Estimated by a model fitted to DFT

## tantalum diboride (10-11) (P6/mmm) on a platinum(110) (Fm-3m) substrate
ML-predicted r2SCAN+rVV10 results
ideal work of separation: 4.2 J/m²

## niobium(110) (Im-3m) on a tungsten(110) (Pm-3n) substrate
ML-predicted r2SCAN+rVV10 results
ideal work of separation: 5 J/m²

## niobium monoboride (001) (Cmcm) on an erbium arsenide (100) (Fm-3m) substrate
ML-predicted r2SCAN+rVV10 results
ideal work of separation: 2.2 J/m²

## Fm-3m Ag(110) on Pm-3m RuAl(111)
ML-predicted r2SCAN+rVV10 results
ideal work of separation: 2.9 J/m²

## P63/mmc Ti2AlN(10-10) on P21/m Pt6Si5(001)
ML-predicted r2SCAN+rVV10 results
ideal work of separation: 2.5 J/m²

## dimolybdenum carbide (010) (Pbcn) on a barium metasilicate (001) (P212121) substrate
ML-predicted r2SCAN+rVV10 results
remark: this method failed a lab check: work of separation
ideal work of separation: 1.1 J/m²

## ruthenium aluminide (100) (Pm-3m) on a lanthanum oxytelluride (101) (I4/mmm) substrate
ML-predicted r2SCAN+rVV10 results
remark: this method failed a lab check: work of separation
ideal work of separation: 1.7 J/m²

## iron platinum (101) (P4/mmm) on an YMg(100) (Pm-3m) substrate
ML-predicted r2SCAN+rVV10 results
ideal work of separation: 3.4 J/m²